Learned estimates of DFT results for known or invented materials (not simulated directly).

When orthorhombic BaGe(AsO3)2 (space group Pnma) is calculated with ML-r2SCAN+U, the m_h* is 2.95 m_e.

We ran ML-r²SCAN on Li2SrTa2O7 (space group P1) and found that its m_h* is 3.17 m_e.

We ran ML-r2SCAN+rVV10 on Cs3Al2Bi3 (space group P21/m) and found that its m_h* is 0.88 m_e.

We ran ML-r²SCAN on Sr2ScNbO6 (space group P-1) and found that its m_h* is 3.06 m_e.

When orthorhombic La3NbO7 (space group C2221) is calculated with ML-r²SCAN, the m_h* is 2.46 m_e.

We ran ML-r2SCAN+rVV10 on monoclinic Nd4MgSe7 (space group Cm) and found that its m_h* is 0.68 m_e.

When orthorhombic Hf3TiO2N4 (space group Ibca) is calculated with ML-r²SCAN, the m_h* is 0.82 m_e.

When LiInNpCl6 (space group P-31c) is calculated with ML-r2SCAN+rVV10, the m_h* is 1.22 m_e.